Surrogate-model predictions

Within ML-predicted r2SCAN+rVV10, P4/nmm LaCuOS(001) on Fm-3m HgF2(110) is found to have a work per unit area to separate the interface into two free surfaces of 1.07 J/m². Within ML-predicted r2SCAN+rVV10, Fm-3m Rh(111) on an I-42d AgAlTe2(103) substrate (remark: this method failed a lab check: work of separation) is found to have a work per unit area to separate the interface into two free surfaces of 2.37 J/m². Within ML-predicted r2SCAN+rVV10, P63/mmc Be(0001) on a R-3c InF3(01-12) substrate (remark: this method failed a lab check: work of separation) is found to have a work per unit area to separate the interface into two free surfaces of 0.68 J/m². Fd-3m YPt2(100) on a P63/mmc AuSn(10-10) substrate was studied in ML-predicted r2SCAN+rVV10, where its work per unit area to separate the interface into two free surfaces equals 2.58 J/m².